Estimates from a network trained on simulations for possibly hypothetical materials (not first-principles results)

Calculations on Sr15Hf7Mg2Zr7N30 in P4mm with ML-DFT (r2SCAN) yield a phonon contribution to the static permittivity of 29.1. With ML-DFT (r2SCAN), we obtain for Cu3VS4 in P-43m, #215 (for T = 300 K) a heat capacity at constant volume (Cv) of 1.89 MJ/(m³ K). With ML-DFT (r2SCAN), we obtain for Gd3DyFe4Pb4 in Cmmm, #65 (remark: 4f moments left out) an energy change from FM to the most stable non-FM ordering of -58 meV per magnetic atom. With ML-DFT (r2SCAN), we obtain for TbB3O6 in C2/c an E_ZPE of 114 meV atom⁻¹.